Estimates, from a fitted model

ML-estimated Debye temperature θ_D [kelvins]
Tl₃In₁₁Bi₄S₂₄: 210
Ca₅Si₀.₃P₀.₇Er₂: 210
ZnCuSi: 380
ErTlPt: 180
CuF: 230
Ho₂NbPd₃Cu₈Au₂: 260
PGeS₂: 220
ZrAsSi (P4/nmm, No. 129): 470
YErGe: 290
EuIr₂: 220
LaSn₂Si₁.₈₃Ge₀.₁₇: 270
Sn₃Ag₇: 190
GeSb: 220
HfTaV: 200
Zn₄Ni₃: 390
MgPt₄Sn: 250
Ba₃S₄: 220
K₈ZnAl₁₀: 270
LuLiBi₀.₈As₀.₂: 210
Co₇V₃ (C2/m, No. 12): 470
Rb₃Cu₂SbO₆: 280
HoCo2O5: 470
LaTmSSeO: 260
YbCrGe₃: 260